crystal	space group	system	functional	result
TiTaO3	C2/m	(001) surface, from the bulk band edges	ML-DFT-HSE06	ionization energy 4.56 eV
MnAsTe	P2₁/c, #14	-	ML-PBEsol + spin-orbit coupling	phonon-limited resistivity at 300 K 80 μΩ cm
Ni2RhTe2	P21/m	-	ML-DFT-r2SCAN	predicted band gap 0.00 eV
Pu₂MnBa₃O₉	P-4m2, #115	-	ML-r2SCAN+U and HSE06	static dielectric constant 26.2